tetragonal LaZn2Si2 [I4/mmm, No. 139]
functional: ML-r²SCAN
room-temperature resistivity: 20 uOhm cm

amorphous Ta72Bi11Zn9Al8 oxide
functional: ML-r²SCAN
remark: a learned potential made the glass
ε_s: 19

amorphous Zn0.53Na0.19Nb0.19P0.09O1.325
functional: ML-r²SCAN
remark: a learned potential made the glass
ε_s: 13

Ba4AlSi4IrRhO [P-4m2]
functional: ML-r2SCAN+rVV10
bare plasma frequency ω_pl: 2.8 eV

amorphous Si77Ca11B8Zr4 oxynitride with 14% N
functional: ML-r2SCAN with HSE06's shift
remark: a learned potential made the glass; this method failed a lab check
predicted Tauc gap energy E_T: 5.3 eV

interface of GaSb with Al0.875Ga0.125As0.6875Sb0.3125 on In0.375Ga0.625As(001)
functional: ML-HSE06 + spin-orbit coupling
remark: this method failed a lab check
conduction band discontinuity ΔE_c (positive if higher in Al0.875Ga0.125As0.6875Sb0.3125): -0.1 eV

Pd(001) on Ni2Si(210)
functional: ML-r2SCAN+rVV10
remark: this method failed a lab check
W_sep: 4.0 J m-2

monoclinic Hg2Ti3O8 [C2/c, No. 15], Ni incorporated on the Ti sublattice (NiTi)
functional: ML-DD-RSH-CAM
remark: further charges may be stable
trap level E_t − E_v (0/-): 1.2 eV